Provenance: each value below was estimated by a machine-learned model emulating the named method, and none was calculated or measured. Some random noise has been added.

ML-predicted r2SCAN relaxed work of separation (impurity left on the energetically preferred surface) for Ca(111) on aluminium diboride-type ScB2(10-11) with a sheet density of 8.8e14 F atoms per cm² trapped beneath the film (remark: not checked against measurements): 1.3 J/m2.
The ML-predicted r2SCAN result for the solute segregation energy (energy with the dopant at its preferred interface site less that with it in the semiconductor) of Ga occupying one Si site sitting between the Gd film and the Si(001) surface (remark: an idealized interface) is about -1.0 eV.
In this work, the film-substrate work of separation (including relaxation, with the impurity remaining on the surface where it is more stable) for the Fe(110)/WO3(001) (monoclinic tungsten trioxide structure) boundary decorated with 9.2 atoms of B per square nanometre (remark: this method failed a lab check: a work of adhesion's change between two substrates) at the ML-predicted r2SCAN+rVV10 level is about 1.3 J/m².
Modelling one Ga atom in place of a host Ge atom at the FeGe/Ge(001) interface (remark: an idealized interface) with ML-predicted r2SCAN, one finds that the dopant segregation energy (positive if the dopant prefers the semiconductor interior to every interface site) is -0.5 eV.
The pair binding energy obtained with ML-predicted HSE06 for Ni occupying one In site in the first coordination shell of Nb occupying one In site in In2O3 (remark: all defects neutral) is 0.32 eV.
ML-predicted r2SCAN puts the best-site segregation energy for a single W interstitial at an interface site in the amorphous Hf0.5Zr0.5O1.45N0.36/Si(001) stack (remark: an idealized interface; a learned potential made the glass) at -0.92 eV.
For the segregation energy (minimum dopant energy over interface sites minus its energy within the semiconductor) of the Co_i defect at the interface of Sr (fcc) on Si(111) (remark: an idealized interface), ML-predicted r2SCAN yields about -2.16 eV.
Checked the ML-predicted r2SCAN relaxed adhesion energy (work per area to split the interface, minimized over which surface keeps the impurity) for the Nb(110)/Zr-ended orthorhombic perovskite-type CaZrO3(010) interface after the addition of Mg at a dose of 7.0e14 cm^-2 (remark: not checked against measurements) and got about 1.4 J/m2.
The ML-predicted HSE06 result for the defect-defect binding energy of the S_N substitutional defect and a single Al atom replacing Ga on neighbouring sites in GaN (remark: all defects neutral) is 1.06 eV.
Within ML-predicted HSE06, the pairwise binding energy for the nearest-neighbour configuration of substitutional Cl on the C site and the Ti interstitial in SiC (F-43m) (remark: all defects neutral) comes to 0.7 eV.
The ML-predicted r2SCAN relaxed work of separation (cost per unit area of detaching the film, with the impurity on the more favourable face) for the Mo(110)/Fe2P-type Pd2Si(10-11) junction incorporating S impurities at 3.5e14 cm⁻² (remark: not checked against measurements) is 1.5 J/m².
